Properties predicted by machine learning for real and hypothetical materials (not calculations):

Crystal	Symmetry	System	Method	Remark	Result
interface between ReO₃ and N-terminated diamond(100)	-	-	ML-r2SCAN	-	energy per unit interface area 1.27 J m⁻²
Zr₃Be electrode on a-HfO₂	-	-	ML-r2SCAN	a learned potential made the glass; this method failed a lab check	gate electrode EWF 3.51 eV
Mg2NdPO6	P21/c	(100) surface	ML-r2SCAN	4f levels left out	ionization potential 5.93 eV
GaAs₀.₇₅P₀.₂₅/Al₀.₃₇₅Ga₀.₆₂₅As₀.₀₆₂₅P₀.₉₃₇₅ interface grown on GaAs(110)	-	-	ML-HSE06 with spin–orbit coupling	this method failed a lab check	conduction-band edge of Al₀.₃₇₅Ga₀.₆₂₅As₀.₀₆₂₅P₀.₉₃₇₅ above that of GaAs₀.₇₅P₀.₂₅ 0.02 eV
Ba-doped Mo at 500 K	-	-	ML-r2SCAN	-	grain-boundary segregation free energy ΔG_seg -2.56 eV
Fm-3m ScSe(100) on Fm-3m SrO(100)	-	-	ML-r2SCAN+rVV10 with HSE06 band edges	this method failed a lab check	n-type Schottky barrier height 0.62 eV
Sr6InCu2Au6	Cmmm	-	ML-r2SCAN	-	shear elastic modulus 18.6 GPa
monoclinic Co₄Ni₅Pt₃	P2	neutral Ni-site vacancy (VNi), Ni-rich	ML-r2SCAN	-	defect formation enthalpy ΔH_f 1.29 eV
interface between ScIr and β-Ga₂O₃(2̄01)	-	-	ML-r2SCAN with HSE06 band edges	this method failed a lab check	n-type Schottky barrier height -0.26 eV
monoclinic C₁₁H₁₂As₆Se₃	Cc	-	ML-r2SCAN+rVV10	-	electron effective mass m* 2.30 m0
monoclinic NiWO₄(120) on cubic Mg₃NF₃(100)	-	-	ML-r2SCAN+rVV10	this method failed a lab check	work per unit area to separate the interface into two free surfaces 1.25 J m⁻²
LiY2Hf2Zn16Pt4	I4/mmm	-	ML-r2SCAN+rVV10	-	shear elastic modulus 54 GPa